Surrogate-model predictions

ML-estimated DFT-HSE06 run on rutile SnO2 (space group P42/mnm), Ni interstitial paired with the vanadium interstitial (remark: shallow levels aren't counted) finished: ε(3+/2+) − Ev = 1.98 eV
ML-estimated DFT-HSE06 run on 3C-SiC (space group F-43m), Al_{Si}–F_{C} center finished: binding energy (positive if bound) for Al_{Si}^- + F_{C}^3+ -> (Al_{Si}–F_{C})^2+ = 2.32 eV
estimated DFT-HSE06 run on bixbyite Y2O3 (space group Ia-3), diffusion of interstitial Cl, charge state +1 finished: migration barrier = 1.77 eV
ML-DFT-HSE06 run on alpha-quartz SiO2, Ca_{Si}–Ge_{Si} center finished: binding energy (positive if bound) for neutral defects = 0.44 eV
ML-predicted DFT-HSE06 run on quartz-type GeO2, Zn_{Ge}–v_{O} center (remark: shallow levels aren't counted) finished: ε(2+/+) − Ev = 0.77 eV
ML-estimated DFT-HSE06 run on monoclinic ZrO2 (space group P21/c), interstitial Cu next to interstitial vanadium (V, which isn't a vacancy) finished: binding energy (positive if bound) for Cu_{i}^+ + vanadium_{i}^2+ -> (Cu_{i}–vanadium_{i})^3+ = -0.02 eV
estimated DFT-r2SCAN run on MgO, Re–vacancy pair moving on the Mg sublattice, charge state -2 finished: migration barrier = 2.73 eV
surrogate DFT-HSE06 run on tungstenite (WS2) (space group P63/mmc), Lu_{W}–H_{i} center finished: binding energy (positive if bound) for Lu_{W}^- + H_{i}^+ -> (Lu_{W}–H_{i})^0 = 0.95 eV